compound & space group & case & theory & remark & result \\
\hline
Heusler Fe2TiSi & - & point defect N_Si & ML-r2SCAN with HSE06 band edges & further charges may be stable & (-/0) acceptor level above the valence band 0.91 eV \\
Ca2AgF6 & Cmce, orthorhombic & - & ML-r²SCAN & without LO-TO splitting & highest-frequency Γ mode without LO–TO splitting 473 1/cm \\
cubic V3Ge (110)/hexagonal Mg (10-11), coincidence cell 3 & - & - & ML-r2SCAN+rVV10 & this method failed a lab check & interface separation energy 2.77 J/m² \\
NiHfF6 & R-3 & - & ML-r²SCAN & - & ΔE_f -3.38 eV per atom \\
Er on top of In2AsP (110) & - & - & ML-r²SCAN & - & interface energy per unit area -3.71 J/m² \\
amorphous As34In34Ga32 oxide & - & - & ML-r2SCAN+rVV10 & a learned potential made the glass & energy of formation ΔE_f -1.83 eV per atom \\
hafnium disulfide & P6_3/mmc, hexagonal & point defect Cl_S, in the growth that favours it most & ML-r2SCAN+rVV10 with HSE06 band edges & further charges may be stable & defect formation energy with E_F halfway between the VBM and CBM -0.43 eV \\
Sr2Th & P-1, triclinic & (01-1) surface plane & ML-r²SCAN & - & electron work function 2.70 eV \\
glassy Zn–Al–Bi (57 at.% Zn, 28 at.% Al and 15 at.% Bi) & - & - & ML-r²SCAN & a learned potential made the glass; the modulus is about 15% above a fully relaxed glass's & Young's modulus (Y) 60 GPa \\
C7H11NO3S & Cc, monoclinic & (100) surface plane, from the bulk band edges & ML-r2SCAN+rVV10 & - & VBM depth below vacuum 5.62 eV \\
Si-Y-Al-O-N glass (cation ratio Si:Y:Al = 45:35:20, N/(N+O) = 0.09) & - & - & an ML model of a learned potential & - & mass per unit volume 3.58 g/cm^3 \\
bismuth ferrite & R-3, rhombohedral & temperature: 300 & ML-r²SCAN & - & lattice contribution to the thermal conductivity at 300 K (directional average, single isotope per element, r2SCAN + BTE) 4.8 W/m-K \\
ordered K0.25Rb1.75PbIBrCl2 & P-1, triclinic & - & ML-HSE06 & - & predicted band-gap energy 3.71 eV \\
Si-Mg-O-N glass (cation ratio Si:Mg = 64:36, N/(N+O) = 0.36) & - & - & ML-r²SCAN & a learned potential made the glass & per-atom formation energy -2.20 eV per atom \\
Gd2IrO5 & P-1, triclinic & point defect Ag_Gd & ML-DD-RSH-CAM & further charges may be stable & (-/0) acceptor level above the valence band 0.85 eV \\
YCu5 on top of N-terminated diamond (001) & - & - & ML-r2SCAN with HSE06 band edges & this method failed a lab check & E_c − E_F at the interface 3.45 eV \\